crystal; symmetry; method; average elastic wave velocity v_m [km/s]
RuSr6O12; R-3; ML-r2SCAN; 3.15
Nb2ZrB4; Immm; ML-r2SCAN; 6.19
SnCs2Se4; C2/m; ML-r2SCAN+rVV10; 1.47
GdZr2; Fd-3m; ML-r2SCAN; 2.32
Zn5Pt; P-62m; ML-r2SCAN; 2.38
Ca2ClF3; P63mc; ML-r2SCAN; 3.49
In3Se2; R-3m; ML-r2SCAN+rVV10; 2.09
Y5Ti2Bi6Sb3; P-1; ML-r2SCAN+rVV10; 2.31